ML-r2SCAN meta-GGA predicts that a (2 2 1) slab of hafnium titanium oxide (Hf6Ti3O) (space group Cmc21, #36) has a surface energy σ of 2.07 J/m^2.
ML-r2SCAN meta-GGA gives Ba16MgCu7H48 (space group P4/mmm) a bulk elastic modulus of 39.8 GPa.
ML-r²SCAN+U gives YGaTeO6 (space group Pc, #7) (for T = 300 K) a phonon thermal conductivity of the isotopically pure crystal of 7.4 W/(m·K).
ML-r2SCAN meta-GGA gives Hf7ScSi24W4 (space group R-3m, #166) a rigidity modulus of 129 GPa.
ML-r²SCAN+rVV10 gives a neutral vacant sulfur site (Va_{S}) in P2S3 (space group P-1, #2) (S-rich) a formation energy E_f of 1.01 eV.
ML-DFT (PBEsol) gives calcium nickel phosphide (CaNi2P2) (space group I4/mmm, #139) an estimated band-gap energy of 0.00 eV.
ML-r2SCAN meta-GGA gives Ga5Fe4CoRh2 (space group P4/mmm) a rigidity modulus of 71 GPa.
ML-r²SCAN+rVV10 with HSE06 band edges predicts that ruthenium(0001) on top of iron monosilicide (100) (remark: this method failed a lab check) has a ΦBn of 0.80 eV.